Estimates, from a fitted model

Columns: ML-estimated bandgap [eV]; ML-estimated average volume per atom [Å³]; ML-estimated microhardness [GPa]; ML-estimated Debye θ [K]; ML-estimated formation enthalpy [eV/atom]
Ga1.7Sb0.3Se0.3 | 0.78 22.5 2.40 241 -0.20
strontium scandium copper oxide Sr3Sc4Cu3O12 | 2.56 12.39 9.0 501 -2.90
iron indium selenide FeInSe (P21/c) | 0.53 20.2 2.31 220 -0.31
indium gallium selenide In0.98Ga0.02Se | 1.31 28.5 1.47 173 -0.61
Sr2BiVO6 | 2.86 15.98 3.88 301 -2.63
LuV1.25P0.75BiO8 | 2.85 13.13 5.8 356 -2.57
magnesium tantalum oxide Mg3Ta6O11 (P-3m1) | 0.98 11.81 14.5 461 -2.73
HoBa3P3 | 1.04 30.7 2.89 226 -1.36
HfZnO3 | 5.14 11.45 9.7 442 -3.00
lithium strontium calcium arsenide LiSr0.94Ca0.06As | 1.70 23.2 3.50 319 -1.12
Ca0.7Mn0.3GeS2 | 1.74 21.6 1.91 307 -1.13
Na2O0.95S0.05 | 2.95 14.87 1.84 483 -1.45
Ba0.98Ca0.02InCu3S4 | 1.91 21.1 2.64 272 -0.91
GeSb0.8As0.2 | 0.51 25.0 2.25 234 -0.03
Ca3P3N7 (P2/c) | 4.47 12.19 12.1 640 -1.17
GaP0.2Sb0.8 | 0.87 26.6 5.1 291 -0.27
KBi intermetallic | 0.20 39.1 0.53 127 -0.44
Na2AlCuS3 | 2.83 20.5 2.04 301 -1.21
Y0.92Tm0.08PdBi intermetallic | 0.08 24.2 3.67 232 -1.04
Sr6Al4B14O33 | 5.62 10.83 8.1 510 -3.04
Nb0.8V0.2FeSb | 0.45 17.11 7.0 371 -0.31
Li6AsO5I | 5.03 12.70 2.61 423 -2.03
terbium vanadium iridium oxide TbV2IrO8 (I41/amd) | 2.00 13.06 7.7 372 -2.42
BaVAsO6 | 2.86 14.45 4.50 359 -2.35
Hg3BiTeBr7 | 2.43 32.8 0.51 108 -0.61
PtH6CNCl3 (Pc) | 2.80 13.27 1.11 198 -0.48
Li0.69Tl0.31NiO2 | 1.11 9.85 5.8 400 -1.40
magnesium cobalt selenide MgCo2Se4 (Fd-3m) | 0.71 19.31 3.34 278 -0.61
copper gallium aluminum selenide Cu1.222Ga4.887Al0.3Se7.591 | 1.90 23.4 3.36 259 -0.72
manganese chromium iron oxide MnCrFeO4 | 1.77 10.84 9.1 530 -2.09
Cu2BeGeS4 (I-42m) | 2.25 17.20 5.2 401 -0.62
Ba1.6489Ca0.1631H2.618Br | 3.16 21.6 1.96 232 -1.20